Properties predicted by machine learning for known or invented materials (not first-principles results)

ML-r2SCAN+rVV10 run on radium selenide (RaSe3) (space group P-42_1m) finished: effective mass of a hole (m*_h) = 1.9 m_e
ML-r²SCAN run on ordered SiTe1.5Se0.5 (space group I-4) finished: effective mass of a hole (m*_h) = 1.1 m_e